# Properties predicted by machine learning for possibly hypothetical materials

ML-r2SCAN run on HfPd3Au2 in Cmmm finished: plasma frequency = 3.99 eV
ML-r2SCAN run on Sm4Y3GaS8 in R-3m finished: plasma frequency = 2.47 eV
ML-r2SCAN run on Ca2La2ZrTiV2Rh2 in Pmc21 finished: plasma frequency = 1.78 eV
ML-r2SCAN run on Sc4Pd3 in R-3m finished: plasma frequency = 3.64 eV
ML-r2SCAN run on LaCoGeSi2 in I4mm finished: plasma frequency = 3.57 eV
ML-r2SCAN run on TaPdAg in P4/nmm finished: plasma frequency = 4.91 eV
ML-r2SCAN run on Sr4MgZn2In4Rh7 in Cmmm finished: plasma frequency = 2.93 eV
ML-r2SCAN run on Ca2NiRh3 in Pmmm finished: plasma frequency = 4.18 eV
ML-r2SCAN run on HfTa23C12 in P3m1 finished: r2SCAN plasma frequency = 2.88 eV
ML-r2SCAN run on Ti2Cr2Zn in I4/mmm finished: plasma frequency = 3.41 eV
ML-r2SCAN+rVV10 run on Sr3Pd2As3 in Cmcm finished: plasma frequency = 2.37 eV
ML-r2SCAN run on Y2Ir2Se in I4/mmm finished: plasma frequency = 3.60 eV